# Predictions of a model fitted to DFT for real and hypothetical materials (not calculations)

## double half-Heusler Ti2Ni2SbIn, Ti vacancy (V_{Ti})
ML-r²SCAN with HSE06 band edges results
remark: further charges may be stable
acceptor ionization energy (0/-): 0.2 eV

## (111)-oriented Hf2Ta surface [Fd-3m, #227]
ML-DFT-r2SCAN results
γ_surf: 2.0 J/m²

## MgSe [I4/m], Al on Mg's site
ML-r²SCAN+rVV10 with HSE06 band edges results
remark: further charges may be stable
(+/0) donor level above the valence band: 3.2 eV

## LaAgZn2 [Cmcm]
ML-DFT-r2SCAN results
bulk elastic modulus: 69 GPa

## amorphous Hf0.65Si0.19Ta0.1La0.06O2.02
ML-DFT-r2SCAN results
remark: a learned potential made the glass
static k value: 16

## silicon(110)–Sc2Sb interface
ML-DFT-r2SCAN results
interfacial energy: 0.2 J/m²

## As2Te3 [P31], (2-1-14) surface
ML-r²SCAN+rVV10 results
γ_surf: 0.3 J/m²

## Y6Co17Mo3Pt2 [Pmmm, #47]
ML-DFT-r2SCAN results
predicted energy gap: 0.0 eV

## interface of NaNb0.75Ta0.25O3 with strontium titanate, coherently strained to (001)-oriented KNbO3
an ML model of a dielectric-dependent hybrid + spin-orbit coupling results
remark: this method failed a lab check
VBO (first layer relative to the second layer): -0.2 eV

## yttrium orthosilicate (−111) (X2 oxyorthosilicate structure)–gold(111) interface
ML-r²SCAN+rVV10 with HSE06 band edges results
E_c − E_F at the interface: 3.9 eV

## TiVN2 [P4/mmm, #123]
ML-DFT-r2SCAN results
α_V/3 at 300 K: 7 ×10⁻⁶ K⁻¹

## (001)-oriented InAlO3 surface [Pnma, #62], from the bulk band edges
ML-DFT-HSE06 results
VBM depth below vacuum: 7.5 eV